Surrogate-model predictions

| crystal | method | remark | work of separation (WoS) [J/m^2] |
|---|---|---|---|
| Y₂C₃(110)/Rb₂Se(110) stack | surrogate r2SCAN+rVV10 | this method failed a lab check: work of separation | 0.96 |
| LaRh₂(111)/Pt(111) stack | surrogate r2SCAN+rVV10 | - | 3.77 |
| Pmn21 Cu2ZnSiS4(010) on Fm-3m ZrO2(111) | surrogate r2SCAN+rVV10 | - | 0.74 |
| Ta₂N(101̄0)/SiC(110) [F4̄3m] stack | surrogate r2SCAN+rVV10 | this method failed a lab check: work of separation | 3.79 |
| BaMoO₄(101)/PbF₂(111) stack | surrogate r2SCAN+rVV10 | - | 0.48 |
| Cu₂CdSnTe₄(101)/Bi₂MgO₆(110) stack | surrogate r2SCAN+rVV10 | - | 1.73 |
| Ag₃Sn(100)/ZrTe(112̄0) stack | surrogate r2SCAN+rVV10 | - | 1.33 |
| Al(111)/YZn(110) stack | surrogate r2SCAN+rVV10 | - | 2.26 |